# Output of a DFT surrogate for real and hypothetical materials

| formula | symmetry | method | intrinsic resistivity at 300 K [μΩ cm] |
|---|---|---|---|
| Ba3Sb2Ge2 | Immm | ML-DFT-r2SCAN | 89 |
| Dy2Pd2P | P4/mbm | ML-DFT-r2SCAN | 46 |
| Nb2FeTb2 | Fmmm | ML-DFT-PBEsol | 84 |
| MgZn5Ga2 | Immm | ML-DFT-r2SCAN | 13 |
| Y5Pd4Cu | P4/mmm | ML-DFT-PBEsol | 16 |
| YP3 | Cmcm | ML-DFT-r2SCAN | 43 |
| CsPt9ZnGeS2 | P-42m | ML-DFT-r2SCAN | 59 |
| Pd5Te4 | P21/c | ML-DFT-PBEsol | 38 |
| ZrZnFeRe | P-42m | ML-PBEsol+SOC | 56 |
| NbPt2 | I41/amd | ML-DFT-PBEsol | 19 |
| LiAlIn | P-6m2 | ML-DFT-r2SCAN | 13 |
| Mn2InN | P4/nmm | ML-DFT-PBEsol | 57 |
| YHf2N3 | P-3m1 | ML-DFT-PBEsol | 12 |
| Ti6NiPt6O | Pm | ML-DFT-r2SCAN | 71 |
| Mg5Rh6As6 | Im-3m | ML-PBEsol+SOC | 63 |
| Ir2TaAl | Fm-3m | ML-DFT-PBEsol | 61 |
| Cu6AlSn | Pmm2 | ML-DFT-PBEsol | 6 |
| BaCa2Au6 | Immm | ML-DFT-PBEsol | 20 |
| CaIrAl4 | Pmma | ML-DFT-r2SCAN | 21 |
| Co4RhPt | Cmcm | ML-PBEsol+SOC | 7 |
| Hf2CN | R-3m | ML-DFT-r2SCAN | 11 |
| SrZnSi | P63/mmc | ML-DFT-r2SCAN | 69 |
| Nb4RhP | P4/mcc | ML-PBEsol+SOC | 130 |
| Co3Cu | R3m | ML-DFT-PBEsol | 3.7 |